Estimated by a model fitted to DFT

tetragonal MoO2(101) grown on hexagonal WN(0001) by estimated r2SCAN+rVV10 -> work of separation per unit area 3.72 J/m^2
P42/mnm MnF2(100) on P-3m1 CaCd2Sb2(0001) by estimated r2SCAN+rVV10 -> work of separation per unit area 0.46 J/m^2
hexagonal ZrNi3(10-10) grown on tetragonal Mn2Au(110) by estimated r2SCAN+rVV10 -> work of separation per unit area 3.53 J/m^2
cubic ErSb(100) grown on tetragonal Ti5Si4(001) by estimated r2SCAN+rVV10 -> work of separation per unit area 1.79 J/m^2
cubic Laves phase HfMo2(111) grown on cubic NaF(100) by estimated r2SCAN+rVV10 (remark: this method failed a lab check: work of separation) -> work of separation per unit area 0.99 J/m^2
CrSi2-type TaGe2(10-10) grown on orthorhombic perovskite BaTiO3(010) by estimated r2SCAN+rVV10 (remark: this method failed a lab check: work of separation) -> work of separation per unit area 1.84 J/m^2
Pnma Cr3C2(100) on Im-3m Fe(100) by estimated r2SCAN+rVV10 -> work of separation per unit area 5.05 J/m^2
B2 SmRh(110) grown on tetragonal Mo5Si3(110) by estimated r2SCAN+rVV10 -> work of separation per unit area 3.46 J/m^2
Sn(100) on a CaCO3(10−14) substrate by estimated r2SCAN+rVV10 (remark: this method failed a lab check: a work of adhesion's change between two substrates) -> interface separation energy 0.35 J/m^2
I4/mcm Mo5Si3(110) on Imm2 Cu2GeTe3(010) by estimated r2SCAN+rVV10 -> work of separation per unit area 2.3 J/m^2
cubic CoGa(110) grown on cubic ZnGa2O4(100) by estimated r2SCAN+rVV10 (remark: this method failed a lab check: work of separation) -> work of separation per unit area 1.45 J/m^2
hexagonal WC(10-10) grown on tetragonal V3B2(100) by estimated r2SCAN+rVV10 -> work of separation per unit area 6.19 J/m^2